Estimates for ideal, clean interfaces

We ran surrogate r2SCAN+rVV10 on orthorhombic Ag2SiO3(011) grown on tetragonal Cu2CdSiTe4(110) and found that its separation work is 1.23 J m-2.
We ran surrogate r2SCAN+rVV10 on orthorhombic CrB4(100) grown on tetragonal RuO2(101) and found that its separation work is 3.47 J m-2.
We ran surrogate r2SCAN+rVV10 on monoclinic BaBiO3(010) grown on rhombohedral CdCN2(01-12) and found that its separation work is 0.99 J m-2.
We ran surrogate r2SCAN+rVV10 on Fm-3m ZrN(100) on Fm-3m Rb2S(111) (remark: this method failed a lab check: work of separation) and found that its separation work is 0.36 J m-2.
We ran surrogate r2SCAN+rVV10 on Os(0001) in contact with Ca-terminated CaTiO3(010) (orthorhombic perovskite type) (remark: this method failed a lab check: a work of adhesion's change between two substrates) and found that its ideal work of separation (W_sep) is 0.95 J m-2.
When hexagonal Ti2AlN(10-10) grown on rhombohedral RbHoO2(0001) is calculated with surrogate r2SCAN+rVV10 (remark: this method failed a lab check: work of separation), the separation work is 0.47 J m-2.
We ran surrogate r2SCAN+rVV10 on hexagonal GaN(10-10) grown on rhombohedral GaGeTe(0001) and found that its separation work is 0.38 J m-2.
We ran surrogate r2SCAN+rVV10 on P4/mmm BaNb4O6(100) on P4/mmm Ba2Nb5O9(001) and found that its separation work is 3.37 J m-2.
When Fm-3m Pt(100) on Pm-3m ZrRu(111) is calculated with surrogate r2SCAN+rVV10, the separation work is 4.87 J m-2.
When hexagonal Ru(10-11) grown on tetragonal La2BiO2(101) is calculated with surrogate r2SCAN+rVV10, the separation work is 2.36 J m-2.
We ran surrogate r2SCAN+rVV10 on P63mc InN(10-10) on R-3m CuInO2(01-12) and found that its separation work is 1.55 J m-2.
We ran surrogate r2SCAN+rVV10 on cubic ZrO2(110) grown on SnSe(111) (Cmcm) and found that its separation work is 0.75 J m-2.
When cubic NbRh3(110) grown on cubic SrHg(111) is calculated with surrogate r2SCAN+rVV10, the separation work is 2.63 J m-2.
We ran surrogate r2SCAN+rVV10 on cubic Mo(111) grown on rhombohedral KDyS2(10-14) (remark: this method failed a lab check: work of separation) and found that its separation work is 1.57 J m-2.
We ran surrogate r2SCAN+rVV10 on cubic ZnTe(111)B grown on rhombohedral La2GeI2(0001) and found that its separation work is 0.19 J m-2.
When rhombohedral Cs2O(10-14) grown on tetragonal LaCuOSe(102) is calculated with surrogate r2SCAN+rVV10, the separation work is 0.72 J m-2.